According to ML-r²SCAN, the Y₃HfIr₄ (112) surface in P4/mmm, tetragonal has a surface formation energy of 1.60 J/m2.